V0.63As0.37Se2 has an ML-estimated effective mass of electrons of 0.65 free electron masses at room temperature.